Task: estimate the ML-r²SCAN result for Cu$_{3}$SiY$_{3}$ (C2/m).
Answer: longitudinal sound speed 4.6 km/s

Task: estimate the ML-r2SCAN+rVV10 result for Pd5InS2 (I4/mmm).
Answer: longitudinal sound speed 3.6 km/s

Q: What does ML-r²SCAN give for S$_{5}$Y$_{6}$Zn (C2/m)?
A: The longitudinal sound speed is 5.7 km/s.

Task: estimate the ML-r²SCAN result for LiZr2Ti2CuSe2 (P4mm).
Answer: longitudinal sound speed 5.1 km/s

Q: What does ML-r²SCAN give for AlB$_{2}$Co$_{5}$Zn$_{2}$ (P4/mbm)?
A: The longitudinal sound speed is 6.7 km/s.

Task: estimate the ML-r²SCAN result for AlBa$_{2}$Ge$_{3}$Pd$_{4}$ (P$\bar{4}$m2).
Answer: longitudinal sound speed 3.9 km/s

Q: What does ML-r²SCAN give for K$_{3}$NaO$_{6}$Os (R$\bar{3}$c)?
A: The longitudinal sound speed is 4.4 km/s.

Q: What does ML-r²SCAN give for As$_{2}$Sc$_{3}$Te (P6$_{3}$/mmc)?
A: The longitudinal sound speed is 5.5 km/s.

Q: What does ML-r²SCAN give for EuO$_{6}$RuSbSr (Pc)?
A: The longitudinal sound speed is 5.9 km/s.

Q: What does ML-r²SCAN give for Ni$_{3}$RhW$_{4}$ (Pmmm)?
A: The longitudinal sound speed is 5.4 km/s.

Q: What does ML-r²SCAN give for AlEr$_{2}$Pt$_{10}$Re$_{2}$Tm$_{2}$ (I4mm)?
A: The longitudinal sound speed is 4.1 km/s.

Q: What does ML-r2SCAN+rVV10 give for PdS$_{4}$Te (C2/m)?
A: The longitudinal sound speed is 3.6 km/s.

Task: estimate the ML-r²SCAN result for BaCu2S4 (P42/mnm).
Answer: longitudinal sound speed 4.3 km/s

Task: estimate the ML-r²SCAN result for Nb$_{3}$O$_{6}$Zr (P321).
Answer: longitudinal sound speed 6.9 km/s

Task: estimate the ML-r²SCAN result for AgCoLa$_{2}$N (P4/mmm).
Answer: longitudinal sound speed 4.4 km/s

Q: What does ML-r²SCAN give for In$_{5}$Rh$_{8}$Si$_{4}$ (Cmmm)?
A: The longitudinal sound speed is 5.2 km/s.